ML estimates for materials that may not exist:

According to ML-r²SCAN+rVV10, bilayer Mg2Al2I5 (remark: this method failed a lab check) has a separation energy per unit area of 0.188 J m-2.

According to ML-r²SCAN+rVV10, 2L-CrIn2S4 (remark: this method failed a lab check) has a separation energy per unit area of 0.317 J m-2.

At the ML-r²SCAN+rVV10 level, 2L-AcAgP2Se6 (remark: this method failed a lab check) shows a separation energy per unit area of 0.264 J m-2.

According to ML-r²SCAN+rVV10, 2L-CaAl2Te4 (remark: this method failed a lab check) has a separation energy per unit area of 0.230 J m-2.

According to ML-r²SCAN+rVV10, 2L-V2GaS2 (remark: this method failed a lab check) has a separation energy per unit area of 0.404 J m-2.

According to ML-r²SCAN+rVV10, 2L-CrSeBr (remark: this method failed a lab check) has a separation energy per unit area of 0.242 J m-2.

At the ML-r²SCAN+rVV10 level, 2L-NbS3 (remark: this method failed a lab check) shows a separation energy per unit area of 0.337 J m-2.

According to ML-r²SCAN+rVV10, 2L-GaTe (remark: this method failed a lab check) has a separation energy per unit area of 0.232 J m-2.

According to ML-r²SCAN+rVV10, bilayer CaTeSe3 (remark: this method failed a lab check) has a separation energy per unit area of 0.298 J m-2.

At the ML-r²SCAN+rVV10 level, 2L-ZrTeS (remark: this method failed a lab check) shows a separation energy per unit area of 0.283 J m-2.

According to ML-r²SCAN+rVV10, 2L-ZrO2 (remark: this method failed a lab check) has a separation energy per unit area of 0.399 J m-2.

According to ML-r²SCAN+rVV10, 2L-FeTe (remark: this method failed a lab check) has a separation energy per unit area of 0.324 J m-2.

At the ML-r²SCAN+rVV10 level, 2L-Nb3RhSe8 (remark: this method failed a lab check) shows a separation energy per unit area of 0.356 J m-2.

According to ML-r²SCAN+rVV10, 2L-AgCuP2Se6 (remark: this method failed a lab check) has a separation energy per unit area of 0.278 J m-2.

At the ML-r²SCAN+rVV10 level, 2L-YTe2Se (remark: this method failed a lab check) shows a separation energy per unit area of 0.387 J m-2.

At the ML-r²SCAN+rVV10 level, bilayer Li2Pd(OH)6 (remark: this method failed a lab check) shows a separation energy per unit area of 0.684 J m-2.

According to ML-r²SCAN+rVV10, 2L-VS2Cl2 (remark: this method failed a lab check) has a separation energy per unit area of 0.223 J m-2.

At the ML-r²SCAN+rVV10 level, bilayer PdAsSe (remark: this method failed a lab check) shows a separation energy per unit area of 0.461 J m-2.

According to ML-r²SCAN+rVV10, 2L-Hf2PTe2 (remark: this method failed a lab check) has a separation energy per unit area of 0.355 J m-2.

According to ML-r²SCAN+rVV10, bilayer CdAlCl4 (remark: this method failed a lab check) has a separation energy per unit area of 0.165 J m-2.

According to ML-r²SCAN+rVV10, 2L-V2SbTe2 (remark: this method failed a lab check) has a separation energy per unit area of 0.365 J m-2.

At the ML-r²SCAN+rVV10 level, 2L-Ta4Co2NbSe12 (remark: this method failed a lab check) shows a separation energy per unit area of 0.345 J m-2.

At the ML-r²SCAN+rVV10 level, 2L-MoCdTeO6 (remark: this method failed a lab check) shows a separation energy per unit area of 0.552 J m-2.

According to ML-r²SCAN+rVV10, 2L-SiAs (remark: this method failed a lab check) has a separation energy per unit area of 0.257 J m-2.

According to ML-r²SCAN+rVV10, 2L-TaMoS4 (remark: this method failed a lab check) has a separation energy per unit area of 0.376 J m-2.

According to ML-r²SCAN+rVV10, 2L-PtSb2Se4 (remark: this method failed a lab check) has a separation energy per unit area of 0.353 J m-2.

According to ML-r²SCAN+rVV10, 2L-InSiTe3 (remark: this method failed a lab check) has a separation energy per unit area of 0.260 J m-2.

According to ML-r²SCAN+rVV10, 2L-LuCuP2Se6 (remark: this method failed a lab check) has a separation energy per unit area of 0.265 J m-2.

At the ML-r²SCAN+rVV10 level, 2L-MgB2Se6 (remark: this method failed a lab check) shows a separation energy per unit area of 0.264 J m-2.

According to ML-r²SCAN+rVV10, 2L-RhTe (remark: this method failed a lab check) has a separation energy per unit area of 0.690 J m-2.

At the ML-r²SCAN+rVV10 level, 2L-TiCl2 (remark: this method failed a lab check) shows a separation energy per unit area of 0.198 J m-2.